{"compound": "LaSrSi₄", "space_group": "Fddd", "method": "ML-r2SCAN", "reflectance at a wavelength of 633 nm [%]": 54.3}
{"compound": "KCO", "space_group": "I4/mmm", "method": "ML-r2SCAN", "D_calc [g/cm³]": 2.29}
{"compound": "U(AsO₄)Cl", "space_group": "Pnma", "method": "ML-r²SCAN+U", "vibrational Helmholtz free energy at 100 K [meV/atom]": 55.6}
{"compound": "Sc₂RuGa₂", "space_group": "P4/mbm", "method": "ML-r2SCAN", "hyperbolic spectral bandwidth Δ(ħω) [eV]": 0.000}